Estimates for ideal, clean interfaces

With ML-predicted r²SCAN+rVV10, we obtain for a film of cubic Ac(100) on cubic BaZrO₃(100) (remark: this method failed a lab check: work of separation) a separation work of 2.01 J m-2. Calculations on a film of orthorhombic FeP₂(010) on cubic InP(110) with ML-predicted r²SCAN+rVV10 yield a separation work of 1.07 J m-2. With ML-predicted r²SCAN+rVV10, we obtain for the Mo(110)/Ti-terminated 211 MAX-type Ti₂AlC(0001) interface (remark: this method has passed no lab check, and failed one on pairs that react) an ideal work of separation (W_sep) of 5.36 J m-2. Calculations on a film of cubic YPt₃(100) on monoclinic Li₃TaO₄(001) with ML-predicted r²SCAN+rVV10 (remark: this method failed a lab check: work of separation) yield a separation work of 1.46 J m-2.